Throughout this document, values are a machine-learned model's estimates of what the named functional would produce, not calculations or measurements. Some random noise has been added.

System: a film of Co(0001) on zircon-type ScPO4(100) with an amount of Mn equivalent to 0.14 ML at the interface (remark: this method failed a lab check: a work of adhesion's change between two substrates); functional: ML-estimated r2SCAN+rVV10; interfacial work of separation (both surfaces relaxed, impurity retained by the one that binds it more strongly): 0.9 J/m2.
With exchange and correlation described by ML-estimated r2SCAN, the work of separation after relaxation for In(101) in contact with La-ended La2SiO5(010) (X1 oxyorthosilicate structure) across an interface containing an amount of B equivalent to 1.42 ML (remark: not checked against measurements) is 0.4 J/m2.
Within ML-estimated r2SCAN, the segregation energy (minimum dopant energy over interface sites minus its energy within the semiconductor) for interstitial Sc at the buried interface of amorphous La0.8Si0.2O1.6-covered Si(001) (remark: an idealized interface; a learned potential made the glass) comes to -1.7 eV.
For a defect pair in WS2 (P63/mmc) with the Cl-on-S substitution next to a single Ta interstitial, we find the ML-estimated HSE06 defect binding energy (pair and separate parts all uncharged, positive means bound) to be 0.2 eV.
As for the O monovacancy immediately neighbouring the Pd-on-Hf substitution in HfZrO4 (Pc), the neutral-state binding energy with ML-estimated HSE06 comes out at 4.8 eV.
In this work, the impurity-modified work of separation for Ir(111) deposited over an amount of C equivalent to 0.89 ML on Al-ended 312 MAX-type Ti3AlC2(0001) (remark: this method has passed no lab check, and failed one on pairs that react) at the ML-estimated r2SCAN+rVV10 level is about 1.9 J/m2.
Using ML-estimated HSE06, we find that the binding energy (drop in energy from two distant neutral defects to one neutral pair) for a complex of the Al interstitial and a single Li interstitial at nearest-neighbour separation in litharge-type SnO is 1.0 eV.
We consider As occupying one Si site at the buried interface of Mo3Si (A15)-covered Si(111) (remark: an idealized interface), for which the ML-estimated r2SCAN interface segregation energy (referenced to the dopant inside the semiconductor, negative if the best interface site attracts it) is -0.8 eV.
With ML-estimated HSE06, the pair binding strength (energy by which the neutral pair lies below its separate neutral constituents) for one Ni atom in an interstitial position as a nearest neighbour of interstitial F in GaP (F-43m) is 1.51 eV.
The short answer is that the ML-estimated HSE06 binding energy (drop in energy from two distant neutral defects to one neutral pair) for one Zn atom in an interstitial position and an interstitial Na atom in adjacent positions in the monoclinic ZrO2 lattice is 0.8 eV.
Using ML-estimated r2SCAN+rVV10, we find that the relaxed interfacial work of separation for a layer of Al(111) on a substrate of TaSi2(11-21) (C40 structure) with F at an areal density of 5.2 nm^-2 sandwiched between them (remark: this method has passed no lab check, and failed one on pairs that react) is 1.39 J/m2.
Entry for substitutional Se on the Ge site where HfSi meets Ge(110) (remark: an idealized interface): ML-estimated r2SCAN segregation energy (best interface site versus semiconductor bulk, negative values favour pile-up) = -2.8 eV.
With exchange and correlation described by ML-estimated HSE06, the defect binding energy (pair and separate parts all uncharged, positive means bound) for AlAs containing interstitial Al and the Sr-on-Al substitution as nearest neighbours is about 2.5 eV.
